Source of all values: a machine-learned model estimating the named method's output, not calculations or measurements. Some random noise has been added.

The best-site segregation energy that surrogate r2SCAN assigns to the N-on-Si substitution at the interface that Si(001) forms with Er5Si3 (Mn5Si3 type) (remark: an idealized interface) is about -2.90 eV.
In this work, the interfacial segregation energy for an interface between Ir2Si (Co2Si type) and SiGe(110) containing an extra S atom between lattice sites (remark: an idealized interface) at the surrogate r2SCAN level is -2.0 eV.
For Ir(001)/baddeleyite-type ZrO2(-111) with O impurities at 1.1e15 cm⁻² between film and substrate (remark: not checked against measurements), the surrogate r2SCAN film-substrate work of separation (including relaxation, with the impurity remaining on the surface where it is more stable) is about 0.72 J/m².
With exchange and correlation described by surrogate HSE06, the complex binding energy (sum of the two neutral formation energies minus that of the neutral pair) for SiGe containing an extra Pd atom between lattice sites and substitutional Pt on the Si site as nearest neighbours is about 1.4 eV.
In this work, the binding energy (neutral pair relative to its separate neutral parts, positive if bound) for La substituting for W paired with C substituting for S at nearest-neighbour distance in monolayer WS2 at the surrogate HSE06 level is about 1.0 eV.
In this work, the interstitial trapping energy (energy before capture minus energy after, neutral charge states throughout) for the Au interstitial trapped by the vacancy-dopant cluster GaV in germanium at the surrogate HSE06 level is 4.7 eV.
For a system consisting of a complex of an interstitial F atom and one Se atom in place of a host O atom at nearest-neighbour separation in quartz-type GeO2, the surrogate HSE06 binding energy (separated minus paired, all defects neutral) is 0.46 eV.
In this work, the binding energy for SiGe, ordered as zinc blende (the real alloy is random) containing one Nb atom in place of a host Si atom and substitutional Al on the Si site as nearest neighbours (remark: all defects neutral) at the surrogate HSE06 level is 1.4 eV.
System: diamond containing the Li_C substitutional defect and the Pd-on-C substitution as nearest neighbours; functional: surrogate HSE06; neutral binding energy (referenced to the two isolated neutral defects, positive if pairing is favoured): 7.28 eV.
Based on surrogate r2SCAN+rVV10, the relaxed separation work for Y(0001) on MgO(001) (rock salt structure) with a sheet density of 6.8e14 S atoms per cm² where the two meet (remark: this method failed a lab check: a work of adhesion's change between two substrates) is estimated at 0.8 J/m2.
Applied to RuAl(110) deposited over 11.1 atoms/nm² of C on rhombohedral perovskite-type LaAlO3(10-14) (remark: this method failed a lab check: a work of adhesion's change between two substrates), surrogate r2SCAN+rVV10 gives the interfacial work of separation (both surfaces relaxed, impurity retained by the one that binds it more strongly) as 1.0 J/m2.
With the surrogate r2SCAN functional, the minimum segregation energy (interface minus semiconductor interior, at the most favourable site) for an extra O atom between lattice sites at the junction of V3Ge (relaxed from COD 1538974) and Si(110) (remark: an idealized interface) works out to about -0.11 eV.
The segregation energy (negative when the best interface site is more stable than a site inside the semiconductor) that surrogate r2SCAN assigns to a single Al interstitial placed at the La4Rh3-on-Si(111) interface (remark: an idealized interface) is -2.9 eV.
For S occupying one O site immediately neighbouring the Cl interstitial in Sc2O3 (Ia-3) (remark: all defects neutral), we find the surrogate HSE06 defect-defect binding energy to be 0.37 eV.
In the surrogate r2SCAN+rVV10 description of an interface holding Cr at 0.73 monolayer coverage between Cu(111) and MnP-type NiGe(111) (remark: this method has passed no lab check, and failed one on pairs that react), the work of separation (relaxed separated slabs minus the joined interface, per unit area, with the impurity on its preferred side) is 3.4 J/m².
